Rh2Zn8Sn [C2/m] was studied in ML-r2SCAN meta-GGA, where its Im ε_inter at ħω = 2 eV equals 22.6. Within ML-r2SCAN meta-GGA, Y4Ni4Sb5Te3Se5 [I-4m2] is found to have an Im ε_inter at ħω = 2 eV of 10.6. Sc6Ni5 [C2/m] was studied in ML-r2SCAN meta-GGA, where its Im ε_inter at ħω = 2 eV equals 14.4. Ba7Th5Ni6Au35 [C2/m] was studied in ML-r2SCAN meta-GGA, where its Im ε_inter at ħω = 2 eV equals 15.0. Within ML-r2SCAN meta-GGA, Ge9GaAl2 [P4/mmm] is found to have an Im ε_inter at ħω = 2 eV of 21.9. Within ML-r2SCAN meta-GGA, La2In3ZnAl4 [P-4m2] is found to have an Im ε_inter at ħω = 2 eV of 26.4. Within ML-r2SCAN meta-GGA, ordered Mg0.5Zn0.5Ba [I-4m2] is found to have an Im ε_inter at ħω = 2 eV of 9.8. Within ML-r2SCAN meta-GGA, La4Cu5Ba [P-1] is found to have an Im ε_inter at ħω = 2 eV of 13.1. Within ML-r2SCAN meta-GGA, CdIn2Co6SiHg2 [P4/mmm] is found to have an Im ε_inter at ħω = 2 eV of 18.5. Within ML-r2SCAN meta-GGA, YTa2Ru3 [P-3m1] is found to have an Im ε_inter at ħω = 2 eV of 24.4. Within ML-r2SCAN meta-GGA, Hf7Ti3CN6 [I4mm] is found to have an Im ε_inter at ħω = 2 eV of 13.2. Y7CuGe2Pd2N4 [I-4m2] was studied in ML-r2SCAN meta-GGA, where its Im ε_inter at ħω = 2 eV equals 10.0. Within ML-r2SCAN meta-GGA, LaSc2Pt4Rh8Au9 [I-4] is found to have an Im ε_inter at ħω = 2 eV of 23.1. La3AuIn3Ni2 [P-62m] was studied in ML-r2SCAN meta-GGA, where its Im ε_inter at ħω = 2 eV equals 23.2. Within ML-r2SCAN meta-GGA, Tl2Se3 (thallium(III) selenide) [R-3c] is found to have an Im ε_inter at ħω = 2 eV of 8.6. Within ML-r2SCAN meta-GGA, Sr2Zn2Tl3 [Cmcm] is found to have an Im ε_inter at ħω = 2 eV of 22.3. MgGa8Cu2 [C2/m] was studied in ML-r2SCAN meta-GGA, where its Im ε_inter at ħω = 2 eV equals 30.0. DyPo2 [P4/nmm] was studied in ML-r2SCAN meta-GGA, where its Im ε_inter at ħω = 2 eV equals 6.8. PtTe2Se2 [C2/m] was studied in ML-r2SCAN+rVV10, where its Im ε_inter at ħω = 2 eV equals 16.0. Within ML-r2SCAN meta-GGA, Ba5Sn2Ir6Au10 [Pm] is found to have an Im ε_inter at ħω = 2 eV of 17.0. Within ML-r2SCAN meta-GGA, La3CuIn12 [P4/mmm] is found to have an Im ε_inter at ħω = 2 eV of 22.2. Within ML-r2SCAN meta-GGA, Y5Ge3P [P6_3/mcm] is found to have an Im ε_inter at ħω = 2 eV of 16.6. Within ML-r2SCAN meta-GGA, La3CdBi2 [P-3m1] is found to have an Im ε_inter at ħω = 2 eV of 13.1. Within ML-r2SCAN meta-GGA, Bi6S2F [C2/m] is found to have an Im ε_inter at ħω = 2 eV of 19.4. Pd7MgAg2 [I4/mmm] was studied in ML-r2SCAN meta-GGA, where its Im ε_inter at ħω = 2 eV equals 16.4. Within ML-r2SCAN meta-GGA, HfScV12FePt5 [P4/nmm] is found to have an Im ε_inter at ħω = 2 eV of 30.7. BaMgNi2 [Cmcm] was studied in ML-r2SCAN meta-GGA, where its Im ε_inter at ħω = 2 eV equals 15.4. Within ML-r2SCAN meta-GGA, Ag4ZnGa2 [Immm] is found to have an Im ε_inter at ħω = 2 eV of 16.4. Ta5MoPd6Rh [P3m1] was studied in ML-r2SCAN meta-GGA, where its Im ε_inter at ħω = 2 eV equals 26.1. Within ML-r2SCAN meta-GGA, La3Rh2PtSn3 [P-62m] is found to have an Im ε_inter at ħω = 2 eV of 21.7. Sc2FeIr [P2_1/m] was studied in ML-r2SCAN meta-GGA, where its Im ε_inter at ħω = 2 eV equals 21.4. Within ML-r2SCAN meta-GGA, Ni4PtCu3 [Immm] is found to have an Im ε_inter at ħω = 2 eV of 18.7.